Surrogate-model predictions

Pm-3n Nb3Sn(110) on Pm-3m TiIr3(100) by surrogate r²SCAN+rVV10 -> ideal work of separation 5.64 J/m^2